Estimated by a model fitted to DFT

Formula, Symmetry, Case, Functional, Remark, Result
"Hf0.5Zr0.5O2 in hafnia's polar orthorhombic form, with Hf and Zr in alternate (001) planes", -, antimony replacing a hafnium atom beside copper on the hafnium site, ML-HSE06, shallow levels aren't counted, CBM-referenced depth of ε(0/-1) 3.99 eV
wurtzite gallium nitride, P6₃mc, defect pair of O at the N position and a vanadium interstitial defect, ML-HSE06, -, "binding energy (neutral defects, > 0 is attractive) 0.47 eV"
bulk hexagonal BN, -, Y on B's site next to interstitial Be, ML-estimated HSE06, -, complex binding energy for total charge -1 1.46 eV
α-Al2O3, R-3c, "vacancy of O next to interstitial vanadium (V, which isn't a vacancy)", ML-HSE06, shallow levels aren't counted, transition level below conduction band (-2/-3) 0.09 eV
"hafnon, HfSiO4", -, P substituting for O with As at a site normally held by Si as its nearest neighbour, surrogate HSE06, shallow levels aren't counted, energy of the +2/0 transition above the valence band top 2.23 eV
monoclinic Ga2O3, -, Ti_Ga substitutional defect immediately neighbouring the Cr interstitial, ML-estimated HSE06, shallow levels aren't counted, thermodynamic charge transition level (+2/+1) from the valence band 2.94 eV
2H-AlN, -, Ca_Al-Na_Al complex, ML-estimated HSE06, -, reaction energy gain for Ca_Al(-1) + Na_Al(-1) → Ca_Al–Na_Al(-2) -0.15 eV
monoclinic HfO2, P21/c, Nb on the Hf sublattice next to an interstitial Li atom, ML-HSE06, shallow levels aren't counted, "+2/+1 level, VBM-referenced 3.48 eV"
4H-SiC, -, substitutional Be on the C site directly beside the Ca-on-C substitution, ML-predicted HSE06, -, binding energy at E_F = the conduction band's bottom -1.13 eV
YF3, Pnma, "interstitial N atoms with charge +3, orthorhombic", ML-predicted r2SCAN, -, energy barrier for diffusion (excluding formation) 1.02 eV
diamond cubic Si, -, complex of Na at an interstitial site and interstitial Na at nearest-neighbour separation, estimated HSE06, shallow levels aren't counted, ε(+2/0) − E_V 0.98 eV
zinc-blende GaAs, F-43m, interstitial Cl next to interstitial N, ML-HSE06, -, binding energy (Fermi level at the valence band's top) 0.58 eV